Output of a DFT surrogate for materials that may not exist

AlGaN₂(0001̄)/HfMo₂ interface; ML-r2SCAN with HSE06 band edges (remark: this method failed a lab check); n-type barrier height: 1.20 eV
Ag₂CuSiTe₄ (No. 82); ML-r2SCAN+rVV10; predicted energy band gap: 0.00 eV
Au2O(SO3)2 (Pba2); ML-r2SCAN+D4; ΔHf: -0.71 eV/atom
PbAuSeF(1 0 1) slab (No. 11); ML-r2SCAN; ionization potential: 5.16 eV
CaMg₂As₂(0001) (P3̄m1) on top of InGaP₂(100) (P4̄m2) [zincblende (110)]; ML-r2SCAN+rVV10 with HSE06 band edges; VBM of the film relative to the substrate: 0.08 eV
Bi₀.₅La₀.₅LuO₃/AgSb₀.₇₅Ta₀.₂₅O₃ heterostructure on a (001) SrHfO₃ substrate; an ML model of a dielectric-dependent hybrid + spin-orbit coupling (remark: this method failed a lab check); CBM of the second layer relative to the first layer: -2.43 eV
CuAu(101) on top of AlN(112̄0); ML-r2SCAN+rVV10 with HSE06 band edges; n-type barrier height: 3.21 eV
Ge₁₆H₂₈N₂O₄ (No. 2); ML-r2SCAN+rVV10; compression modulus: 12.7 GPa
amorphous B₀.₈Sr₀.₂O₁.₄/InP; ML-r2SCAN with hybrid band edges (remark: a learned potential made the glass; this method failed a lab check); conduction band offset (insulator relative to the semiconductor): 3.96 eV
ZnS(0001)A (P6₃mc) [4H polytype] on top of BaWO₄(101) (I4₁/a); ML-r2SCAN+rVV10 with HSE06 band edges; VBM of the film relative to the substrate: 1.38 eV
β-In₀.₅Al₀.₅GaO₃/β-Al₀.₂₅In₀.₂₅Ga₁.₅O₃ heterostructure on a (010) β-Al₀.₂₅In₀.₂₅Ga₁.₅O₃ substrate; an ML model of a dielectric-dependent hybrid + spin-orbit coupling (remark: this method failed a lab check); VBM of the first layer relative to the second layer: 0.18 eV
intermetallic MnCo₂Pt₆ (No. 215); ML-r2SCAN; modulus of rigidity (G): 87 GPa
Pt₃Sn(111) on top of LaGaO₃(100); ML-r2SCAN+rVV10 (remark: this method failed a lab check); interface separation energy: 1.24 J m-2
strontium scandium germanide SrScGe (No. 129); ML-r2SCAN; modulus of rigidity (G): 31.6 GPa
amorphous Ti₀.₉Dy₀.₁O₁.₉₅/4H-SiC; ML-r2SCAN with hybrid band edges (remark: a learned potential made the glass; this method failed a lab check; 4f levels left out); conduction band offset (insulator relative to the semiconductor): -0.42 eV
diamond(110)/RhSi interface; ML-r2SCAN with HSE06 band edges (remark: this method failed a lab check); n-type barrier height: 4.38 eV